# Learned estimates of DFT results

formula  symmetry  functional  remark  top zone-centre optical mode [1/cm]
ZnMnSi2O6  P21/c  ML-r²SCAN  without LO-TO splitting  1078